At the ML-DFT (r2SCAN) level, monoclinic CuPd2La2 in C2/m shows a single-crystal elastic constant C11 of 90 GPa.
According to ML-DFT (r2SCAN), orthorhombic Rh10HfLa in Pmmm has a density of states at the Fermi energy including spin-orbit interaction of 1.04 per eV per atom.